Estimated by a model fitted to DFT

With estimated r²SCAN+rVV10, we obtain for a Cmcm LaRh (001)/P6₃/mmc WS₂ (0001) stack (remark: this method failed a lab check: work of separation) a work of separation W_sep of 1.13 J/m2.

With estimated r²SCAN+rVV10, we obtain for a Pm-3m Ti₃AlN (111)/R-3 Ba₂BiSbO₆ (10-11) stack (remark: this method failed a lab check: work of separation) a work of separation W_sep of 2.85 J/m2.